# Learned estimates of DFT results for known or invented materials (not simulated directly)

| formula | space group | functional | result |
|---|---|---|---|
| TiP₂ | Pnma | ML-r2SCAN meta-GGA | reflectance (450 nm) 53.2 % |
| Ta₃Mo₂V₄ | P3̄m1 | ML-r2SCAN meta-GGA | interband ε2 (0.5 eV) 100 |
| Ga₂RuGe | Cmc2₁ | ML-r2SCAN meta-GGA | cohesive energy 4.17 eV/atom |
| Ca3V2O8 | P31 | ML-HSE06 hybrid DFT | birefringence 0.014 |